Estimates only: a machine-learned model predicted what each named method would give, and no value below is a calculation or measurement. Some random noise has been added.

ML-predicted HSE06 puts the neutral binding energy (referenced to the two isolated neutral defects, positive if pairing is favoured) for a single Mo atom replacing Cd immediately neighbouring one Cu atom in an interstitial position in CdTe at 0.38 eV.
The entry for C occupying one W site and the Li-on-W substitution on neighbouring sites in WS2 (P63/mmc) records the ML-predicted HSE06 binding energy (energy released when two neutral defects form a neutral pair) as about 1.6 eV.
Question: For one Sn atom in place of a host W atom with an extra C atom between lattice sites as its nearest neighbour in WSe2 (P63/mmc), what is the binding energy (energy released when two neutral defects form a neutral pair) in ML-predicted HSE06? Answer: 0.96 eV.
Evaluating the neutral-pair binding energy (positive when the pair is more stable than its separate neutral parts) for the nearest-neighbour pair of substitutional Pd on the Al site and the S interstitial in AlN (P63mc) with ML-predicted HSE06 gives 3.57 eV.
System: the nearest-neighbour pair of interstitial Cl and substitutional W on the Ga site in GaSb; functional: ML-predicted HSE06; binding energy (drop in energy from two distant neutral defects to one neutral pair): 1.6 eV.
